Estimates, from a fitted model

Columns: ML-estimated energy gap [eV]; ML-estimated enthalpy of formation [eV per atom]; ML-estimated high-frequency dielectric constant
K2Ba3C3O9F2 is 6.10 -2.62 2.6
Ho₀.₇Y₀.₃PO₄ is 8.15 -3.40 3.1
CsNb₃(SeO₆)₂ is 3.48 -2.16 4.3
Rb₂SnSe₉O₂ is 1.88 -0.60 5.4
Sr₃P₈Ga₂H₆O₂₃ is 6.55 -2.34 2.7
Na₃Y₂S₄ is 2.72 -1.90 4.6
Rb₉Pr₁₃S₂₄ is 3.28 -2.14 4.7
PZn₂BiO₆ is 3.31 -1.96 3.7